Compound; Space group; System; Functional; Remark; Result
Pb(001)/LaPO4(001) interface; -; -; ML-r2SCAN+rVV10 with HSE06 band edges; -; barrier height Φ_Bn 3.02 eV
Ge1 Si7; P-43m; B at the Ge position; ML-HSE06; further charges may be stable; (0/-1) charge transition level above the VBM 0.03 eV
melt-quenched amorphous As27Si22Te20Se19Ga12; -; -; ML-r2SCAN+D3; a learned potential made the glass; formation energy E_f -0.13 eV/atom
hexagonal PtSn(10-10)/orthorhombic GeS(100); -; -; ML-r2SCAN+rVV10 with HSE06 band edges; this method failed a lab check; barrier height Φ_Bn 0.86 eV
tin tantalum oxide (Sn2Ta2O7); C2/c; N at the O position; an ML model of the study of a defect (r2SCAN+rVV10, against HSE06's band edges, with one trapped carrier's self-interaction removed); further charges may be stable; defect formation enthalpy at mid-gap E_F under the growth conditions most favourable to the defect 1.69 eV
PtSiO4; P2/m; -; ML-r2SCAN; -; effective mass of electrons 0.75 m0
Be3 O8 S6 Sr5 Zr3; P212121; -; ML-GW (G0W0@r2SCAN); -; predicted band-gap energy 4.27 eV
Cr3Fe/a-HfSiO4; -; -; ML-r2SCAN; "a learned potential made the glass; this method failed a lab check"; eWF 4.24 eV
SrZr0.25Hf0.75O3/Ba0.5Ca0.5HfO3 heterojunction, (001) orientation, at the in-plane lattice constant of SrTiO3; -; -; an ML model of a dielectric-dependent hybrid with spin–orbit coupling; this method failed a lab check; conduction band offset ΔE_c (positive if lower in SrZr0.25Hf0.75O3) -0.23 eV
magnesium bismuth antimonide (Mg3Bi2Sb6); Fddd; (010) face; ML-r2SCAN+rVV10; -; surface energy per unit area 0.47 J/m^2
P63/mmc Ti3Al(0001) on R3c CuZrO3(11-20); -; -; ML-r2SCAN+rVV10 with HSE06 band edges; this method failed a lab check; barrier height Φ_Bn 0.64 eV
H1 I1 Sr1; P4/nmm; temperature: 300 K; ML-r2SCAN; -; isotopically pure lattice thermal conductivity 2.42 W/m-K
AgNbO3/Ba0.5Pb0.5TiO3 heterojunction, (001) orientation, at the in-plane lattice constant of NdScO3; -; -; an ML model of a dielectric-dependent hybrid with spin–orbit coupling; this method failed a lab check; conduction band offset ΔE_c (positive if lower in AgNbO3) 0.34 eV
C28H24N2Se2S; C2; -; ML-r2SCAN+rVV10; -; effective mass of electrons 6.1 m0
Pd(001)/Al2SiO5(001) interface; -; -; ML-r2SCAN+rVV10; this method failed a lab check; work of separation 1.04 J/m^2
LiMg2Sn6; P-4; -; ML-PBEsol; -; bulk modulus B 40.8 GPa
K(O2)F2; C2/m; (132) surface; ML-r2SCAN+rVV10; -; IP 6.39 eV
LaTiNbIr2; I-4m2; -; ML-r2SCAN; -; bulk modulus B 155 GPa
a-SiO2/protactinium oxide/a-HfO2 heterostructure; -; -; ML-r2SCAN; "a learned potential made the glass; this method failed a lab check; the HfO2 is largely crystalline"; threshold voltage shift -0.213 V
Ga2S5; Amm2; at 300 K; ML-r2SCAN+rVV10; -; isotopically pure lattice thermal conductivity 4.5 W/m-K
melt-quenched amorphous SiO2-Y2O3-Al2O3 (22.6 mol% Y2O3 and 3.1 mol% Al2O3, balance SiO2); -; -; ML-r2SCAN; a learned potential made the glass; formation energy E_f -3.24 eV/atom
Sr-Mg-Bi compound SrMg5Bi4; P-3m1; -; ML-r2SCAN+rVV10; without LO-TO splitting; top zone-centre optical mode 239 cm^-1
a-Zr61Y18Ni11B10; -; -; ML-r2SCAN; a learned potential made the glass; ΔE_f -0.04 eV/atom
Ti-In compound Ti5In4; Pnma; -; ML-r2SCAN; -; predicted band-gap energy 0.00 eV
W(110)/Sn-terminated CaSnO3(010) interface; -; -; ML-r2SCAN+rVV10 with HSE06 band edges; -; barrier height Φ_Bn 0.81 eV
In0.8125Ga0.1875As0.6875P0.3125/InAs0.5Sb0.5 on In0.625Al0.375As(001); -; -; ML-HSE06 with spin–orbit coupling; this method failed a lab check; conduction band offset ΔE_c (positive if lower in In0.8125Ga0.1875As0.6875P0.3125) 0.13 eV
titanium lutetium nitride (Ti3Lu5N8); R-3m; -; ML-r2SCAN; -; resistivity ρ at 300 K 22.2 μΩ-cm
Sr2Sc2Se5; Cmc21; -; ML-r2SCAN; -; hole mass 0.76 m0
Te impurity in Pt at T = 800 K; -; -; ML-r2SCAN; -; Gibbs energy of GB segregation -0.72 eV
tungsten zinc oxide (W3Zn3O); Fd-3m; (111) face; ML-RPBE; -; DFT-RPBE adsorption energy E_ads of H -0.91 eV
YPd3–AlN(10-10) interface; -; -; ML-r2SCAN with HSE06 band edges; this method failed a lab check; barrier height Φ_Bn 2.76 eV
Ag3 Cs3 Hf1 P1 Sb1; F-43m; -; ML-r2SCAN; -; static k value 12.0